These calculated values have been blurred a little, so none is exact

We ran approximate HSE06 on Si on Al's site next to a vacancy of O in θ-Al2O3 (remark: Si_Al–v_O(-4) can rearrange into a lower defect; some electrons of Si_Al–v_O(-4) may be the host's own; Si_Al–v_O(-4) may not be converged) and found that its association energy for Si_Al(-1) + v_O(-1) + 2 e⁻ → Si_Al–v_O(-4) is 1.37 eV.

We ran approximate HSE06 on F at an O site beside an Al atom occupying a Hf site in monoclinic HfO2 and found that its binding energy (positive if they attract) (Fermi level at the conduction band's bottom) is 0.38 eV.

We ran approximate HSE06 hybrid DFT on a defect pair of vanadium replacing silicon and interstitial carbon in 4H-SiC (P63mc) and found that its binding energy ((vanadium_{Si}-C_{i})^{-} from vanadium_{Si}^{-} + C_{i}^{0}, positive = bound) is 2.15 eV.

When Ca on Al's site next to Zn on Al's site in wurtzite AlN is calculated with approximate HSE06, the stabilization energy of the pair in Ca_Al(0) + Zn_Al(-1) → Ca_Al–Zn_Al(-1) is 0.46 eV.

When the Si_B substitutional defect in the first coordination shell of N at a site normally held by B in hexagonal BN is calculated with approximate HSE06, the binding energy (positive if they attract) (N_B(+1) + Si_B(+1) → N_B–Si_B(+2)) is -0.94 eV.

When N interstitial with charge -1 in MgO (Fm-3m) (rock-salt) is calculated with approximate r2SCAN, the kinetic barrier to long-range diffusion (in all three dimensions) is 1.36 eV.

When the nearest-neighbour pair of Al at a site normally held by Zr and W occupying one Hf site in Hf0.5Zr0.5O2 in hafnia's polar orthorhombic form, with Hf and Zr in alternate (001) planes is calculated with approximate HSE06 (remark: some electrons of Al_Zr–W_Hf(-4) may be the host's own), the -3/-4 level relative to the VBM is 5.58 eV.